crystal	theory	remark	unrelaxed work of separation [J/m²]
SiO$_{2}$–crystalline Hf$_{3}$NbN$_{4}$ interface	ML-r²SCAN	a learned potential made the glass	0.56
TiY on amorphous SiO2	ML-r²SCAN	a learned potential made the glass	3.22
HfO$_{2}$–crystalline PtN interface	ML-r²SCAN	a learned potential made the glass	1.82
ZrO$_{2}$–Al$_{3}$Zr interface	ML-r²SCAN	a learned potential made the glass	2.10
Al$_{2}$O$_{3}$–Zr$_{3}$Sr interface	ML-r²SCAN	a learned potential made the glass	2.52
La3Pd on amorphous HfO2 with 4.5 O/nm² between them	ML-r²SCAN	a learned potential made the glass	3.63
ZrO$_{2}$–largely disordered AlZn interface	ML-r²SCAN	a learned potential made the glass	2.12
HfO$_{2}$–InTc interface	ML-r²SCAN	a learned potential made the glass	0.49
crystalline Sc3VN4 on amorphous HfSiO4	ML-r²SCAN	a learned potential made the glass	1.24
Al$_{2}$O$_{3}$–Cu$_{3}$Al interface	ML-r²SCAN	a learned potential made the glass	1.24
HfO$_{2}$–Ca$_{3}$Fe interface	ML-r²SCAN	a learned potential made the glass	2.80
Y on amorphous ZrO2 with 2 O/nm² between them	ML-r²SCAN	a learned potential made the glass	5.00
SiO$_{2}$–Nb$_{3}$In interface	ML-r²SCAN	a learned potential made the glass	0.65
crystalline Al3Os on amorphous ZrO2	ML-r²SCAN	a learned potential made the glass	2.62
Pt3Ir on amorphous HfSiO4	ML-r²SCAN	a learned potential made the glass	0.75
ZrO$_{2}$–MoTc interface	ML-r²SCAN	a learned potential made the glass	2.89